Estimates from a network trained on simulations (not simulated directly)

monoclinic ScTaO₄(110)/cubic La₂Zr₂O₇(110) interface | ML-r2SCAN+rVV10 | shortest distance across 1.98 Å